Estimated by a model fitted to DFT

rhombohedral Ti5Al2C3(0001)/rhombohedral TlSbTe2(0001) interface / ML-r2SCAN+rVV10 (remark: this method failed a lab check: work of separation) / work of separation (WoS) 2.36 J m⁻²
Cmc21 Ge2ON2(100) on P3121 AlPO4(0001) / ML-r2SCAN+rVV10 / work of separation (WoS) 2.04 J m⁻²
tetragonal W2B(211)/tetragonal Mo2N(100) interface / ML-r2SCAN+rVV10 / work of separation (WoS) 4.33 J m⁻²
P6/mmm ZrB2(11-20) on P63/mcm Ti5Si3(10-10) / ML-r2SCAN+rVV10 / work of separation (WoS) 4.17 J m⁻²